Calculated results with some random noise added

baddeleyite-type hafnium oxide, complex formed by a N dopant on an O site and a N dopant on an O site by approximate hybrid DFT (HSE06) → binding energy (neutral defects, energy released on pairing) 1.87 eV
periclase (magnesium oxide), complex formed by an O monovacancy and an O monovacancy by approximate hybrid DFT (HSE06) → binding energy (neutral defects, energy released on pairing) 0.07 eV
cubic indium phosphide in F-43m, no. 216, complex formed by an In monovacancy and a Si dopant on an In site by approximate hybrid DFT (HSE06) (remark: Si_In–v_In(+1) can rearrange into a lower defect; the host may rearrange around Si_In–v_In(+1); Si_In–v_In can rearrange into a lower defect; v_In(0) can rearrange into a lower defect; the host may rearrange around v_In(0); v_In can rearrange into a lower defect) → binding energy (Fermi energy at the valence band edge, energy released on pairing) 0.1 eV
cubic indium oxide, complex formed by a Sn dopant on an In site and a N dopant on an O site by approximate hybrid DFT (HSE06) → binding energy (N(O)^{×} + Sn(In)^{•} → (N(O)-Sn(In))^{•}, energy released on pairing) 0.22 eV
tetragonal tin monoxide, complex formed by a Sn monovacancy and an Y dopant on a Sn site by approximate hybrid DFT (HSE06) → binding energy (neutral defects, energy released on pairing) 1.55 eV
ordered ferroelectric HZO, interstitial In (In(i)) diffusion, charge state +1 by approximate DFT (r2SCAN) → migration barrier along [1 0 0] 1.35 eV
rhombohedral LaAlO3 in R-3c, Ca on La's site next to interstitial H by approximate hybrid DFT (HSE06) → binding energy (Fermi energy at mid-gap, energy released on pairing) 0.18 eV
La2O3 in P-3m1, Cl migration by the vacancy mechanism, hexagonal, on O's site, paired with a vacancy of O, charge +1 by approximate hybrid DFT (HSE06) (remark: If the spin changes on the way, to 2 unpaired electrons, the barrier in r2SCAN could be as low as 2.40 eV; If the spin changes on the way, to 2 unpaired electrons, the barrier in HSE06 could be as low as 2.57 eV) → migration barrier within the (0 0 1) plane 2.73 eV
rutile GeO2 in P42/mnm, As on Ge's site next to Si on Ge's site by approximate hybrid DFT (HSE06) → binding energy (As(Ge)^{•} + Si(Ge)^{×} → (As(Ge)-Si(Ge))^{•}, energy released on pairing) 0.34 eV
zinc blende gallium arsenide, interstitial Ge (Ge(i)) diffusion, charge state 0 by approximate DFT (r2SCAN) → barrier to long-range migration in three dimensions 0.77 eV
diamond-cubic germanium in Fd-3m, no. 227, complex formed by a substitutional P dopant and a substitutional As dopant by approximate hybrid DFT (HSE06) → binding energy (As(Ge)^{•} + P(Ge)^{•} + 2 e⁻ → (As(Ge)-P(Ge))^{×}, energy released on pairing) -0.28 eV
sapphire (alumina), Y dopant on an Al site by approximate hybrid DFT (HSE06) → ε(+/0) − E_v 0.19 eV
wurtzite gallium nitride in P63mc, no. 186, complex formed by an O dopant on a N site and a Mn dopant on a Ga site by approximate hybrid DFT (HSE06) → binding energy (Mn(Ga)^{•} + O(N)^{•} → (Mn(Ga)-O(N))^{••}, energy released on pairing) -0.19 eV
ZrSiO4 in I41/amd, La on Zr's site by approximate hybrid DFT (HSE06) → ε(+/0) − E_v -0.09 eV
4H-silicon carbide, complex formed by interstitial C and an Al dopant on a Si site by approximate hybrid DFT (HSE06) → binding energy (Al(Si)′ + C(i)^{×} → (Al(Si)-C(i))′, energy released on pairing) 0.48 eV
ordered crystalline IGZO, interstitial Au (Au(i)) diffusion, charge state +1 by approximate DFT (r2SCAN) (remark: r2SCAN's barrier changed by +0.31 eV from the smaller supercell to the larger, so it may not be converged in the cell's size) → migration barrier along [0 1 0] 0.99 eV
zinc blende ZnTe, Zn-vacancy-assisted migration of Zn-site Na, charge state -3 by approximate DFT (r2SCAN) (remark: The guest and the vacancy have formal charges of one sign, so they may repel, and be kept together only by the definition; In r2SCAN a form with the empty site further from the guest, or the host further rearranged, lies up to 0.2 eV below the lowest compact form) → barrier to long-range migration in three dimensions 0.68 eV
h-boron nitride, complex formed by an Al dopant on a B site and an Al dopant on a B site by approximate hybrid DFT (HSE06) (remark: Al_B–Al_B(0) has rearranged away from the named sites; Al_B–Al_B(-1) has rearranged away from the named sites) → ε(0/-) − E_v 4.69 eV
zinc blende ZnSe in F-43m, no. 216, complex formed by a Zn monovacancy and a Li dopant on a Zn site by approximate hybrid DFT (HSE06) (remark: Li_Zn–v_Zn can rearrange into a lower defect) → ε(-/2-) − E_v 1.35 eV
α-quartz silica, complex formed by a P dopant on a Si site and an As dopant on a Si site by approximate hybrid DFT (HSE06) (remark: the host may rearrange around As_Si–P_Si(0)) → binding energy (As(Si)′ + P(Si)^{•} → (As(Si)-P(Si))^{×}, energy released on pairing) 1.77 eV
cubic carbon (C) in Fd-3m, no. 227, complex formed by a substitutional P dopant and a substitutional Al dopant by approximate hybrid DFT (HSE06) → ε(+/0) − E_v 0.44 eV
monoclinic gallium oxide, complex formed by a Ti dopant on a Ga site and a N dopant on an O site by approximate hybrid DFT (HSE06) (remark: N_O–Ti_Ga(+4) may not be converged) → ε(4+/2+) − E_v 0.56 eV
wurtzite zinc oxide, complex formed by a S dopant on an O site and a Cu dopant on a Zn site by approximate hybrid DFT (HSE06) (remark: Cu_Zn–S_O can rearrange into a lower defect) → binding energy (Cu(Zn)^{•} + S(O)^{×} + h⁺ → (Cu(Zn)-S(O))^{••}, energy released on pairing) 1.19 eV
zinc blende gallium phosphide in F-43m, no. 216, complex formed by a P monovacancy and a Cd dopant on a Ga site by approximate hybrid DFT (HSE06) (remark: v_P can rearrange into a lower defect) → binding energy (neutral defects, energy released on pairing) 3.05 eV
zircon-type hafnium silicate, complex formed by a N dopant on an O site and a La dopant on a Hf site by approximate hybrid DFT (HSE06) (remark: La_Hf–N_O(+4) may not be converged; the host may rearrange around La_Hf–N_O(+4); N_O(+5) may not be converged; the host may rearrange around N_O(+5)) → binding energy (Fermi energy at the valence band edge, energy released on pairing) 1.29 eV
cubic scandium oxide in Ia-3, no. 206, complex formed by a Zr dopant on a Sc site and a N dopant on an O site by approximate hybrid DFT (HSE06) → ε(2+/+) − E_v 1.81 eV
c-silicon, complex formed by a substitutional Al dopant and a substitutional Al dopant by approximate hybrid DFT (HSE06) → ε(0/-) − E_v -0.19 eV
monoclinic zirconia in P21/c, no. 14, complex formed by an O monovacancy and a La dopant on a Zr site by approximate hybrid DFT (HSE06) → binding energy (La(Zr)^{×} + V(O)^{••} → (La(Zr)-V(O))^{••}, energy released on pairing) 0.79 eV
MoS2 in P63/mmc, Be migration by the interstitial mechanism, bulk 2H, charge +2 by approximate DFT (r2SCAN) → migration barrier within the (0 0 1) plane 0.5 eV
tetragonal rutile tin dioxide, complex formed by an O monovacancy and a Nb dopant on a Sn site by approximate hybrid DFT (HSE06) → ε(3+/+) − E_v 2.22 eV
beta-silicon nitride, complex formed by antisite Si on the N sublattice and an O dopant on a N site by approximate hybrid DFT (HSE06) (remark: the host may rearrange around O_N(-1)) → binding energy (O(N)′ + Si(N)′ → (O(N)-Si(N))′′, energy released on pairing) 0.79 eV
2H-aluminum nitride, complex formed by a Hf dopant on an Al site and a Ga dopant on an Al site by approximate hybrid DFT (HSE06) → binding energy (neutral defects, energy released on pairing) 0.34 eV